Estimates, from a fitted model

Columns: ML-estimated atomic volume [Å³]; ML-estimated θ_D [K]
Te3W2Se4F8S2 [Cc] = 21.7 160
GaH5C5NOF3 = 10.54 280
CsPH2SO3 = 16.92 210
FeSe7IF6 = 22.6 160
intermetallic DyInPd [P-62m] = 21.4 210
FeSiAs3O11 [R-3c] = 12.93 450
Mg2GeIr5La2 = 18.11 240
C10H6Cl4GaNS2 = 15.22 210